Note: every value here is a machine-learned estimate of the named method's result; none was calculated or measured. Some random noise has been added.

Question: For chromium occupying one Te site and a single tantalum adatom on neighbouring sites in single-layer MoTe2, what is the pair binding energy (neutral charge states, negative if unbound) in surrogate HSE06 hybrid DFT? Answer: about 1.9 eV.
Note that the surrogate HSE06 hybrid DFT association energy for neutral pair from neutral constituents (isolated defects minus complex) for interstitial Fe next to interstitial H in zinc-blende GaAs (F-43m) is 1.9 eV.
We report the surrogate HSE06 hybrid DFT binding energy (positive if they attract) (between neutral defects) for the Sc$_\text{Si}$–V$_\text{Si}$ center in quartz (SiO$_{2}$) (P3$_{2}$21) as 2.6 eV.
For a system consisting of a substitutional W impurity at the Ga site next to a Ga-site vacancy in CuAu-type As₂GaIn (an ordered alloy), the surrogate HSE06 hybrid DFT binding energy E_b for neutral defects (positive = bound) is about 0.8 eV.
The surrogate HSE06 hybrid DFT value of the neutral-pair binding energy for the 1NN complex of an empty W lattice site with one silicon atom in place of a host S atom in single-layer WS2 is about 2.19 eV.
The entry for Sn on B's site next to interstitial W in cubic BAs (F-43m) records the surrogate HSE06 hybrid DFT complex binding energy (neutral defects, energy cost of separating the pair) as about -0.74 eV.
